Estimates, from a fitted model

Ba8H2SSb4 has an ML-estimated direct band gap of approximately 0.65 electronvolts.
yeah Cs2Se has an ML-estimated Debye temperature of 113 K